The (021) surface of BRhO3 [Pnma] (from the bulk band edges) was studied in ML-r2SCAN, where its E_vac − E_VBM equals 6.33 eV.

Within ML-r2SCAN+U, the (101) surface plane of MgFeO₂ [P-42₁m] (from the bulk band edges) is found to have an E_vac − E_VBM of 4.51 eV.

Within ML-HSE06, the (100) surface of CdMgSe2 [Pmn21] (from the bulk band edges) is found to have an E_vac − E_VBM of 6.54 eV.

Within ML-HSE06, the (001) surface of Cs14Si8Te23 [P1] (from the bulk band edges) is found to have an E_vac − E_VBM of 4.41 eV.

Within ML-HSE06, the (110) surface plane of NaLa₄AgO₈ [Cmmm] (from the bulk band edges) is found to have an E_vac − E_VBM of 4.53 eV.

Within ML-r2SCAN, the (101) surface plane of Cd₂Ge₂As₃P [C2] (from the bulk band edges) is found to have an E_vac − E_VBM of 5.00 eV.

Within ML-r2SCAN, the (11-20) surface plane of KNaSiF₆ [P321] (from the bulk band edges) is found to have an E_vac − E_VBM of 9.50 eV.

The (10-12) surface plane of CsRbNaBi [P-3m1] (from the bulk band edges) was studied in ML-r2SCAN+rVV10, where its E_vac − E_VBM equals 2.40 eV.

The (010) surface plane of Ba₃CeS₇ [Imm2] (from the bulk band edges) was studied in ML-r2SCAN+rVV10, where its E_vac − E_VBM equals 5.01 eV.

Within ML-HSE06, the (0001) surface of WMo2Te6 [P-6m2] (from the bulk band edges) is found to have an E_vac − E_VBM of 4.99 eV.

Within ML-HSE06, the (100) surface plane of GdSb₃O₉ [P2₁/m] (from the bulk band edges) is found to have an E_vac − E_VBM of 8.43 eV.

Within ML-HSE06, the (111) surface plane of CsY₂CuS₄ [Cmcm] (from the bulk band edges) is found to have an E_vac − E_VBM of 4.73 eV.

Within ML-HSE06, the (0001) surface of ZnTa2S6 [P-31m] (from the bulk band edges) is found to have an E_vac − E_VBM of 6.58 eV.

Within ML-HSE06, the (001) surface of TmTiO3Cl [C2/m] (from the bulk band edges) (remark: 4f levels left out) is found to have an E_vac − E_VBM of 8.60 eV.

Within ML-r2SCAN, the (0001) surface plane of La₃IrSi₆O₁₈ [P3] (from the bulk band edges) is found to have an E_vac − E_VBM of 4.55 eV.

The (021) surface plane of Cu₂Mn₃O₈ [C2] (from the bulk band edges) was studied in ML-HSE06, where its E_vac − E_VBM equals 7.77 eV.

Within ML-r2SCAN, the (0001) surface plane of Sr₃Nb₂O₈ [R-3m] (from the bulk band edges) is found to have an E_vac − E_VBM of 4.69 eV.

The (111) surface plane of In₂Ti₂O₇ [C2/m] (from the bulk band edges) was studied in ML-r2SCAN, where its E_vac − E_VBM equals 7.27 eV.

The (110) surface of Al2TeS4 [I4/m] (from the bulk band edges) was studied in ML-HSE06, where its E_vac − E_VBM equals 5.89 eV.

Within ML-HSE06, the (11-20) surface of Gd3CuSnS7 [P63] (from the bulk band edges) is found to have an E_vac − E_VBM of 5.22 eV.

Within ML-r2SCAN, the (105) surface plane of Ca₂CuUO₆ [I4/mmm] (from the bulk band edges) is found to have an E_vac − E_VBM of 5.59 eV.

Within ML-r2SCAN, the (001) surface of La3BO3P2 [Pnma] (from the bulk band edges) is found to have an E_vac − E_VBM of 3.69 eV.

The (10-1) surface plane of RbCu(SO₄)F [P-1] (from the bulk band edges) was studied in ML-r2SCAN, where its E_vac − E_VBM equals 6.23 eV.

Within ML-r2SCAN, the (211) surface plane of CaF₂ [Fm-3m] (from the bulk band edges) is found to have an E_vac − E_VBM of 8.20 eV.

The (001) surface plane of Sr₂Cu₃O₄Cl₂ [I4/mmm] (from the bulk band edges) was studied in ML-HSE06, where its E_vac − E_VBM equals 6.19 eV.

The (0001) surface plane of KHoSe₂ [R-3m] (from the bulk band edges) was studied in ML-r2SCAN+rVV10 (remark: 4f levels left out), where its E_vac − E_VBM equals 1.97 eV.

Within ML-r2SCAN, the (40-1) surface of Ag2ZrTe2Se [C2/m] (from the bulk band edges) is found to have an E_vac − E_VBM of 5.09 eV.

Within ML-r2SCAN+rVV10, the (111) surface plane of La₂CdS₄ [Fd-3m] (from the bulk band edges) is found to have an E_vac − E_VBM of 4.80 eV.

The (301) surface plane of BaMoON₂ [C222₁] (from the bulk band edges) was studied in ML-r2SCAN, where its E_vac − E_VBM equals 4.67 eV.

The (01-1) surface plane of YBi₇Mo₄PdO₂₆ [P-1] (from the bulk band edges) was studied in ML-HSE06, where its E_vac − E_VBM equals 7.27 eV.

Within ML-r2SCAN, the (010) surface plane of ErBiO₄ [P2/c] (from the bulk band edges) (remark: 4f levels left out) is found to have an E_vac − E_VBM of 7.87 eV.

The (131) surface plane of UO₂Cl [Cmcm] (from the bulk band edges) was studied in ML-r2SCAN, where its E_vac − E_VBM equals 6.24 eV.